| formula | symmetry | case | method | remark | transition level above valence band (0/-1) [eV] |
|---|---|---|---|---|---|
| As4Ba10GeSe6 | No. 40 | Se(Ge) | ML-DD-RSH-CAM | further charges may be stable | 1.30 |
| CuGeS7Y3 | No. 173 | O(Y) | ML-r²SCAN with HSE06 band edges | further charges may be stable | 0.88 |
| Mn3Se2S | P-3m1 | Mn on Se's site | ML-HSE06 | further charges may be stable | 1.41 |
| β-NaFeO2-type MgN2Sn | - | C(N) | ML-r²SCAN with HSE06 band edges | further charges may be stable | 1.69 |
| Ga2O4Zn | No. 14 | Va(O) | ML-DD-RSH-CAM | further charges may be stable | 5.99 |
| CaGe4O9 | No. 5 | N(O) | ML-r²SCAN with HSE06 band edges | further charges may be stable | 2.56 |
| Cu2S4SrTi | No. 23 | Li(Sr) | ML-r²SCAN with HSE06 band edges | further charges may be stable | 0.05 |
| ZnAl2O4 | Fd-3m | Li on Zn's site | ML-DD-RSH-CAM | further charges may be stable | 2.06 |